{"compound": "LaAl0.75Sc0.25O3/LaAlO3 interface, (001) orientation, at the in-plane lattice constant of SrTiO3", "method": "an ML model of a dielectric-dependent hybrid with spin–orbit coupling", "remark": "this method failed a lab check", "CBO (LaAlO3 − LaAl0.75Sc0.25O3) [eV]": -0.6}
{"compound": "Lu2ZrO5", "space_group": "Cmcm", "system": "zirconium self-interstitial", "method": "ML-DD-RSH-CAM", "remark": "further charges may be stable", "E(+/0) - E_VBM [eV]": 6.2}